Surrogate-model predictions

[ML-HSE] monoclinic HfO2 (space group P21/c), Mo on Hf's site next to interstitial Fe: binding energy (positive if they attract) (between neutral defects) = 0.38 eV
[surrogate HSE] 4H-silicon carbide (space group P6_3mc), complex of a substitutional Se impurity at the C site and a Be interstitial: binding energy (positive if they attract) (Se_C(0) + Be_i(0) → Se_C–Be_i(0)) = 0.66 eV